Machine-learned estimates follow: all values approximate what the named method would give, and none is a calculation or measurement. Some random noise has been added.

The predicted best-site segregation energy for the Pd5B2/Ge(100) interface with carbon at an interstitial site (remark: an idealized interface), using surrogate r²SCAN, is -2.1 eV.
We report the surrogate HSE06 E_bind (energy cost of separating the pair) for neutral pair from neutral constituents for a complex of substitutional Se and an interstitial Zr atom in silicon as 1.1 eV.
The table lists the surrogate HSE06 complex binding energy for neutral pair from neutral constituents (positive = bound) for the arsenic–chromium complex (AsGe–CrSi) in zincblende Si₀.₅Ge₀.₅ (ordered arrangement of the alloy atoms) as 1.3 eV.
The short answer is that the surrogate HSE06 pair binding energy (energy released on pairing) for neutral pair from neutral constituents for In on W's site next to interstitial Cl in 2H-WSe2 (P63/mmc) is 0.8 eV.
With the surrogate r²SCAN+rVV10 functional, the relaxed interfacial work of separation for Pt(001) on α-cristobalite-structured SiO2(101) with 1/2 ML of magnesium between them (remark: this method failed a lab check: a work of adhesion's change between two substrates) works out to about 0.60 J m⁻².
The surrogate HSE06 functional places the association energy (positive = bound) for neutral defects for the Na-Y pair (Na$_{Ge}$–Y$_{Ge}$) in diamond-cubic germanium at 2.7 eV.
We consider a vacancy whose nearest neighbours include one Te and one Ga in Si-I (remark: all defects neutral), for which the surrogate HSE06 overall binding energy is 4.4 eV.
The surrogate HSE06 functional places the interstitial trapping energy for the defect in diamond-cubic Ge (Fd-3m) made by adding the Co_i defect to a monovacancy with one N substituted in its first shell (remark: all defects neutral) at about 3.40 eV.
Note that the surrogate r²SCAN bulk-to-interface segregation energy for an interface between Ta5B6 and Si(110) containing a substitutional tellurium atom (remark: an idealized interface) is -1.8 eV.
